# Values estimated by a neural network for known or invented materials (not first-principles results)

We ran ML-r²SCAN on Fe solute in Cu at 700 K and found that its grain boundary segregation free energy is -0.1 eV.

We ran ML-r²SCAN on Pb solute in Pd at 650 K and found that its grain boundary segregation free energy is -0.3 eV.

We ran ML-r²SCAN on Ca in Rh at 500 K and found that its grain boundary segregation free energy is -1.2 eV.

When Au solute in Cu at 450 K is calculated with ML-r²SCAN, the grain boundary segregation free energy is -0.3 eV.